formula	symmetry	system	theory	remark	result
amorphous SiO2–HfO2 dielectric stack incorporating a layer of Fe–In–O with cation fractions of 75% Fe and 25% In	-	-	ML-r²SCAN	a learned potential made the glass; this method failed a lab check; the HfO2 is largely crystalline	Vt shift -0.162 V
Ta2MnNi8	C2/m	-	ML-r²SCAN	-	Drude plasma energy ħΩ_p 2.29 eV
ZrOsP	R-3, No. 148	-	ML-GGA-PBEsol	-	electron-phonon resistivity at 300 K 212 μΩ-cm
La3GaSn6	Cmmm	-	ML-r²SCAN	-	formation energy per atom -0.64 eV atom⁻¹
CaThSe2(11-20) surface	R-3m, No. 166	-	ML-RPBE	-	E_ads(O) from RPBE -2.16 eV
WZn16Sn7Ge8As32	P-4, No. 81	-	ML-r²SCAN	-	formation energy per atom -0.20 eV atom⁻¹
ordered Zr0.5Ti4.5Nb(10-12) surface	P3m1, No. 156	-	ML-r²SCAN	-	E_surf 2.05 J/m2
Ba2Hf2Ta13La32(10-11) surface	R-3, No. 148	-	ML-r²SCAN	-	WF 2.74 eV
Fm-3m ScAs(100)/Pnma BiCuS2(001)	-	-	ML-r2SCAN+rVV10 with HSE06 band edges	this method failed a lab check	Schottky barrier Φn -0.02 eV
MnAu8	I4/mmm, No. 139	-	ML-r²SCAN	-	incompressibility 146 GPa
LaScO3	Pnma, No. 62	V(La) center, at the allowed chemical potentials that minimize its formation energy	ML-r2SCAN with HSE06 band edges	further charges may be stable	defect formation energy E^f for a mid-gap Fermi level -0.01 eV
NiAl(110)/SnO2(110)	-	-	ML-r2SCAN+rVV10	this method failed a lab check	W_sep 1.79 J/m2
Tl3Ac2PuS6	C2/m	(10-1) surface	ML-r2SCAN+rVV10	-	E_surf 0.51 J/m2
ordered BeTe0.6S0.4	I-4m2, No. 119	-	ML-r²SCAN	-	formation energy per atom -0.72 eV atom⁻¹
NiV2Nb6	P42/mnm	-	ML-r2SCAN+U	-	incompressibility 186 GPa
Sc6CS5	C2/m, No. 12	Sc–S antisite pair, charge: 0	ML-r²SCAN	-	antisite pair formation energy (nearby sites) 8.15 eV